Surrogate-model predictions

| formula | space group | system | method | remark | (3-/2-) CTL above the VBM [eV] |
|---|---|---|---|---|---|
| monoclinic HfO2 | P2_1/c, No. 14 | pair made of a substitutional Mo impurity at the Hf site and a substitutional B impurity at the Hf site | ML-predicted HSE06 | shallow levels aren't counted | 5.24 |